According to ML-HSE06, Ti4La4BaO15 [P3c1] has an electronic dielectric constant of 4.88.
According to ML-HSE06, C20H18OS [P21] has an electronic dielectric constant of 3.00.
At the ML-HSE06 level, Rb2Se2O3·H2O [C2/m] shows an electronic dielectric constant of 2.70.
At the ML-r2SCAN level, In2Cu2Si2HgSe7 [P-1] shows an electronic contribution to the dielectric constant from r2SCAN of 9.0.